# ML estimates

bilayer Ta2NiS6; ML-r2SCAN+rVV10 (remark: this method failed a lab check); work of separation 0.328 J/m²
two-layer AgNH₃I; ML-r2SCAN+rVV10 (remark: this method failed a lab check); work of separation 0.303 J/m²
bilayer BaSnF4; ML-r2SCAN+rVV10 (remark: this method failed a lab check); work of separation 0.322 J/m²
two-layer LiW₂O₂Br₆; ML-r2SCAN+rVV10 (remark: this method failed a lab check); work of separation 0.243 J/m²